Estimated by a model fitted to DFT

Q: What does ML-r²SCAN+rVV10 give for NbSb2(10-1) on top of Pt3Si(110)?
A: The ideal work of separation is 1.91 J/m^2.

Q: What does ML-r²SCAN+rVV10 give for P42/nmc HfO2(001) on I4/mmm Sr2ZnN2(001)?
A: The ideal work of separation is 0.81 J/m^2.

Q: What does ML-r²SCAN+rVV10 give for P63/mmc Be(10-10) on P42/mnm MoO2(001)?
A: The ideal work of separation is 3.2 J/m^2.

Task: estimate the ML-r²SCAN+rVV10 result for W2B(211) on top of Be(0001).
Answer: ideal work of separation 4.28 J/m^2

Task: estimate the ML-r²SCAN+rVV10 result for NiAl(110) on top of Cd(10-10).
Answer: ideal work of separation 1.73 J/m^2

Q: What does ML-r²SCAN+rVV10 give for SiSe2(100) on top of GaSb(100)?
A: The ideal work of separation is 0.21 J/m^2.

Task: estimate the ML-r²SCAN+rVV10 result for Pa(110) on top of Zr3Si(100).
Answer: ideal work of separation 3.4 J/m^2

Task: estimate the ML-r²SCAN+rVV10 result for PtSi(011) on top of LiCoO2(10-14) (remark: this method failed a lab check: work of separation).
Answer: ideal work of separation 2.06 J/m^2

Q: What does ML-r²SCAN+rVV10 give for Ag(110) on top of Nb5Se4(100)?
A: The ideal work of separation is 0.78 J/m^2.

Q: What does ML-r²SCAN+rVV10 give for CuPd(110) on top of C(111) (diamond type) (remark: this method failed its lab check)?
A: The ideal work of separation is 1.83 J/m^2.

Q: What does ML-r²SCAN+rVV10 give for ScAl3(100) on top of ZnIn2Se4(001) (remark: this method failed a lab check: work of separation)?
A: The ideal work of separation is 1.49 J/m^2.

Q: What does ML-r²SCAN+rVV10 give for LaRh(001) on top of NdCd(100)?
A: The ideal work of separation is 2.21 J/m^2.

Q: What does ML-r²SCAN+rVV10 give for Fe3Al(100) on top of ScPdSb(100) (remark: this method failed a lab check: work of separation)?
A: The ideal work of separation is 2.52 J/m^2.

Q: What does ML-r²SCAN+rVV10 give for I4/mcm TiSb2(110) on P63mc AlN(11-20) (remark: this method failed a lab check: work of separation)?
A: The ideal work of separation is 1.11 J/m^2.

Q: What does ML-r²SCAN+rVV10 give for Ca(111) on top of anti-rutile-structured Ti2N(111) (remark: this method has passed no lab check, and failed one on pairs that react)?
A: The ideal work of separation is 1.66 J/m^2.

Q: What does ML-r²SCAN+rVV10 give for ZnSnAs2(100) on top of PdSe2(001)?
A: The ideal work of separation is 0.58 J/m^2.

Q: What does ML-r²SCAN+rVV10 give for P63/mmc Nd(0001) on P6/mmm YCu5(0001)?
A: The ideal work of separation is 2.55 J/m^2.

Task: estimate the ML-r²SCAN+rVV10 result for In(101) on top of MoN-terminated δ-MoN-structured MoN(11−20) (remark: this method has passed no lab check, and failed one on pairs that react).
Answer: ideal work of separation 2.03 J/m^2

Task: estimate the ML-r²SCAN+rVV10 result for Ta2B(211) on top of Ba2SnO4(001) (remark: this method failed a lab check: work of separation).
Answer: ideal work of separation 1.28 J/m^2

Q: What does ML-r²SCAN+rVV10 give for VB2(10-11) on top of AuZn(110)?
A: The ideal work of separation is 2.2 J/m^2.

Task: estimate the ML-r²SCAN+rVV10 result for AcH2(111) on top of CdSnP2(110) (remark: this method failed a lab check: work of separation).
Answer: ideal work of separation 1.48 J/m^2

Q: What does ML-r²SCAN+rVV10 give for YMg(111) on top of rhombohedral Al2O3(0001) (remark: this method failed a lab check: work of separation)?
A: The ideal work of separation is 2.29 J/m^2.

Q: What does ML-r²SCAN+rVV10 give for Ir(111) on top of PbTe(111) (remark: this method failed a lab check: work of separation)?
A: The ideal work of separation is 1.2 J/m^2.

Q: What does ML-r²SCAN+rVV10 give for Fe3Al2Si4(010) on top of TiRe(110)?
A: The ideal work of separation is 4.16 J/m^2.